Predictions of a model fitted to DFT.

orthorhombic Y2PdO5 (Pnma, orthorhombic) | ML-r2SCAN | mean longitudinal polar phonon: 57.0 meV
rhombohedral MgCr2O7 (R-3m, rhombohedral) | ML-r2SCAN | mean longitudinal polar phonon: 65.4 meV
orthorhombic K2LiGaAs2 (Ibam, orthorhombic) | ML-r2SCAN+rVV10 and r2SCAN | mean longitudinal polar phonon: 26.0 meV
Pb4Hf2Nb2O13 (P1) | ML-r2SCAN | mean longitudinal polar phonon: 56.5 meV
tetragonal Na2BeGeS4 (I-4, tetragonal) | ML-r2SCAN | mean longitudinal polar phonon: 35.6 meV
cubic Er2ZnS4 (Fd-3m, cubic) | ML-r2SCAN | mean longitudinal polar phonon: 36.5 meV
monoclinic Ag2Y2TeSe3 (C2, monoclinic) | ML-r2SCAN+rVV10 and r2SCAN | mean longitudinal polar phonon: 24.7 meV
orthorhombic Bi2Te2S (Pnma, orthorhombic) | ML-r2SCAN+rVV10 and r2SCAN | mean longitudinal polar phonon: 16.4 meV